Properties predicted by machine learning (not first-principles results)

crystal & space group & system & functional & remark & result \\
\hline
V(110) on CaMoO4(001) (scheelite structure) & - & - & ML-r²SCAN+rVV10 with HSE06 band edges & - & n-type barrier height 0.6 eV \\
Sr2LaMg2InSi3 & Cmcm & (302) surface & ML-LDA & - & specific surface energy 0.9 J/m² \\
MgBiSc & P3m1, No. 156 & - & ML-GGA-PBEsol & - & elastic shear modulus 25 GPa \\
melt-quenched amorphous P$_{0.85}$B$_{0.15}$O$_x$ & - & - & ML-r²SCAN+rVV10 & a learned potential made the glass & formation energy relative to the pure elements -2.3 eV atom⁻¹ \\
Ni$_3$Ge/diamond (001) metal-semiconductor junction & - & - & ML-r²SCAN with HSE06 band edges & this method failed a lab check & n-type barrier height 4.5 eV \\
Mg$_2$La/O-terminated diamond (001) metal-semiconductor junction & - & - & ML-r²SCAN & - & interfacial energy -5.8 J/m² \\
ZrCa$_2$O$_4$ & Pbam, No. 55 & Zr on the Ca site & ML-HSE & further charges may be stable & (1+/0) charge transition level above the VBM 5.1 eV \\
CrIrNb & F$\bar{4}$3m, No. 216 & niobium–chromium anti-site defect pair, charge: 0 & ML-r²SCAN & - & formation energy of a pair of neighbouring anti-site defects 0.4 eV \\
PtNi$_3$Ba$_4$ & Pmm2, No. 25 & - & ML-r²SCAN & - & ω$_p$ 2.0 eV \\
HfGeF$_8$(131) slab & C2/c, No. 15 & - & ML-r²SCAN+rVV10 & - & valence band maximum below the vacuum level 10.2 eV \\
In$_2$S$_3$ & I4$_1$/amd, No. 141 & interstitial H, in the growth limit that most favours this defect & ML-r²SCAN with HSE06 band edges & further charges may be stable & formation energy with the Fermi level at midgap 0.3 eV \\
P63/mmc Cd(10-10) on R-3c InBO3(10-11), fit 2 & - & - & ML-r²SCAN+rVV10 & this method failed a lab check & separation work 0.9 J/m² \\
melt-quenched amorphous In$_{0.45}$Al$_{0.23}$Si$_{0.17}$Sn$_{0.15}$O$_{1.66}$ & - & - & ML-r²SCAN+rVV10 & a learned potential made the glass & modulus of elasticity 109 GPa \\
graphite/single-layer SnO junction & - & - & ML-r²SCAN+rVV10 with HSE06 band edges & this method failed a lab check & n-type barrier height 2.4 eV \\
crystalline ScVN2 on amorphous HfO2 & - & - & ML-r²SCAN & a learned potential made the glass & rigid work of separation 1.9 J/m² \\
Pd & - & dilute Zn dopant & ML-r²SCAN & - & solution energy relative to the elemental solute -1.5 eV \\